Machine-learning estimates for known or invented materials (not calculations).

1. Fe19O30 (P1): ML-r2SCAN+U shifted to the HSE06 gap long-wavelength birefringence 0.145
2. C15H13N3O2Tc (P-1): ML-r2SCAN+rVV10 shifted to the HSE06 gap long-wavelength birefringence 0.31
3. La2MgSe5Zn (Cmc2_1): ML-r2SCAN shifted to the HSE06 gap long-wavelength birefringence 0.033
4. GeRa3Te4 (Pm): ML-r2SCAN+rVV10 shifted to the HSE06 gap long-wavelength birefringence 0.260